formula & method & remark & n-type Schottky barrier [eV] \\
\hline
Ni$_{2}$Si(101) on BiTaO$_{4}$(110) & ML-r2SCAN+rVV10 with HSE06 band edges & this method failed a lab check & 1.33 \\
Mo$_{3}$Ge(111) on trigonal Si$_{3}$N$_{4}$(10$\bar{1}$0) & ML-r2SCAN+rVV10 with HSE06 band edges & this method failed a lab check & 3.79 \\
Tm(0001) on GaAs(111)A, fit 3 & ML-r2SCAN+rVV10 with HSE06 band edges & this method failed a lab check; 4f levels left out & 0.62 \\
I4/mcm Ir3Si(001) on Fm-3m NaBr(100) & ML-r2SCAN+rVV10 with HSE06 band edges & this method failed a lab check & 1.99 \\
Mo(110) on InGaN$_{2}$(100) [wurtzite (11-20)] & ML-r2SCAN+rVV10 with HSE06 band edges & this method failed a lab check & -0.27 \\
ScSe(100) on SrTiO$_{3}$(100) & ML-r2SCAN+rVV10 with HSE06 band edges & this method failed a lab check & 0.08 \\
LaZn$_{5}$(10$\bar{1}$0) on CuAlTe$_{2}$(001) & ML-r2SCAN+rVV10 with HSE06 band edges & this method failed a lab check & 1.47 \\
Fm-3m ErSb(100) on F-43m BAs(111)B, fit 2 & ML-r2SCAN+rVV10 with HSE06 band edges & this method failed a lab check; 4f levels left out & 1.49 \\
Rh(111) on MgGeAs$_{2}$(110) & ML-r2SCAN+rVV10 with HSE06 band edges & this method failed a lab check & 0.60 \\
R-3m Bi(0001) on Pnma BaCu2Se2(100) & ML-r2SCAN+rVV10 with HSE06 band edges & this method failed a lab check & 0.97 \\
Cmc21 MoP2(021) on P21/m HfSe3(001) & ML-r2SCAN+rVV10 with HSE06 band edges & this method failed a lab check & 0.24 \\
Ti$_{5}$Si$_{3}$(0001) on SnO$_{2}$(110) & ML-r2SCAN+rVV10 with HSE06 band edges & this method failed a lab check & -0.60 \\